# Machine-learning estimates for materials that may not exist

Q: What does ML-HSE06 hybrid DFT give for the (012) surface plane of monoclinic KTlF$_2$ [P2$_1$/m] (from the bulk band edges)?
A: The ionization potential (IP) is 5.48 eV.

Q: What does ML-r2SCAN with hybrid band edges give for a-HfO$_{1.22}$N$_{0.52}$ on a MoSe$_2$ monolayer substrate (remark: a learned potential made the glass; this method failed a lab check)?
A: The conduction band discontinuity (barrier for electrons) is 1.55 eV.

Q: What does ML-HSE06 hybrid DFT give for orthorhombic Y$_3$Bi$_3$H$_{10}$S$_2$ [Cmmm]?
A: The predicted bandgap is 0.00 eV.

Q: What does an ML model of a dielectric-dependent hybrid + spin-orbit coupling give for the LaAl$_{0.5}$Sc$_{0.5}$O$_3$/Ca$_{0.5}$Pb$_{0.5}$SnO$_3$ interface on a (001) Ba$_{0.5}$Pb$_{0.5}$SnO$_3$ substrate (remark: this method failed a lab check)?
A: The VBO (LaAl$_{0.5}$Sc$_{0.5}$O$_3$ − Ca$_{0.5}$Pb$_{0.5}$SnO$_3$) is -0.55 eV.

Task: estimate the ML-HSE06 hybrid DFT result for the (001) surface plane of triclinic MoOSeCl$_7$ [P-1] (from the bulk band edges).
Answer: ionization potential (IP) 7.66 eV

Q: What does ML-r2SCAN+rVV10 give for Bi(0001) on MgF2(110) (rutile structure) (remark: this method failed a lab check)?
A: The interfacial work of separation is 0.27 J/m².

Q: What does ML-r2SCAN+rVV10 give for monoclinic GaSnF$_4$ [C2/m]?
A: The rigidity modulus is 15.8 GPa.

Q: What does ML-r2SCAN+rVV10 with HSE06 band edges give for the point defect Sb$_{\mathrm{S}}$ in orthorhombic Ba$_5$Te$_4$S [Immm] (remark: further charges may be stable)?
A: The charge-state transition level (+/0) referenced to the VBM is 0.42 eV.

Q: What does ML-r2SCAN+rVV10 give for tetragonal Zn$_3$SnP$_2$Se$_2$ [P4/mmm]?
A: The ΔE$_f$ is -0.44 eV atom⁻¹.

Q: What does ML-r2SCAN meta-GGA give for a-Ni$_{68}$Hf$_{28}$Ca$_4$ (remark: a learned potential made the glass)?
A: The ΔE$_{form}$ is -0.31 eV atom⁻¹.

Task: estimate the ML-r2SCAN, from the Fermi surface result for tetragonal YScMn$_3$Al$_3$ [I4/mmm].
Answer: mean free-carrier plasma frequency ω$_{pl}$ 2.34 eV

Q: What does ML-HSE06 hybrid DFT give for the (0001) surface plane of rhombohedral NaInO$_2$ [R-3m] (from the bulk band edges)?
A: The ionization potential (IP) is 3.29 eV.